These calculated values have been blurred a little, so none is exact

Compound, Space group, Case, Theory, Result
monoclinic zirconia, -, Ta–vacancy complex (Ta_Zr–V_O), approximate HSE06, E_bind for Ta_Zr (q = +1) + V_O (q = +1) -> (Ta_Zr-V_O) (q = +2) (energy cost of separating the pair) -0.28 eV
monoclinic gallium oxide, -, F–Hf complex (F_O–Hf_Ga), approximate HSE06, E_bind for neutral pair from neutral constituents (energy cost of separating the pair) -0.69 eV
monoclinic hafnium oxide, -, Si–W complex (Si_Hf–W_Hf), approximate HSE06, E_bind for Si_Hf (q = +1) + W_Hf (q = +2) -> (Si_Hf-W_Hf) (q = +3) (energy cost of separating the pair) 0.11 eV
diamond cubic Si, Fd-3m, B on Si's site next to interstitial Co, approximate HSE06, E_bind for EF at midgap (energy cost of separating the pair) 0.71 eV